Throughout this document, values are a machine-learned model's estimates of what the named functional would produce, not calculations or measurements. Some random noise has been added.

Within ML-predicted HSE06, the binding energy for neutral pair from neutral constituents (energy cost of separating the pair) for Co_Ge-P_Ge in diamond-cubic Ge comes to 1.45 eV.
The E_bind (energy released on pairing) for neutral pair from neutral constituents for Sb on O's site next to interstitial Al in rutile TiO2 (P42/mnm), according to ML-predicted HSE06, is -0.15 eV.
Here the binding energy of the complex for neutral defects (> 0 is attractive) for the V_Se–Sb_Se center in zinc selenide (ZnSe) is given by ML-predicted HSE06 as 2.4 eV.
For reference, the ML-predicted HSE06 neutral-interstitial binding energy for the vacancy-dopant cluster BiV in α-Ge after capturing one zirconium atom in an interstitial position is 2.6 eV.
The ML-predicted HSE06 prediction for the sequential binding energy (energy with which the preformed neutral cluster holds one further neutral interstitial) of lithium at an interstitial site bound to a monovacancy with three Zn substituted in its first shell in diamond-cubic Ge (Fd-3m) is about 1.3 eV.
Entry for Ru in an interstitial position adjacent to a F atom occupying a S lattice site in 2H-molybdenum disulfide: ML-predicted HSE06 association energy (neutral defects, energy cost of separating the pair) = about 0.32 eV.
Method: ML-predicted HSE06; property: pair binding energy for neutral pair from neutral constituents (energy released on pairing); structure: the Be–Cl complex (Be_Ga–Cl_i) in gallium phosphide; value: about 1.3 eV.
The table lists the ML-predicted HSE06 Eb (positive = bound) for neutral defects for manganese on a lattice site neighboring an aluminum interstitial defect in α-Ge as about 2.55 eV.
Entry for the Ir(001)/Pd2Si(10-11) boundary decorated with 1/4 ML of zirconium (remark: not checked against measurements): ML-predicted r²SCAN relaxed film-substrate work of separation = 2.92 J/m².
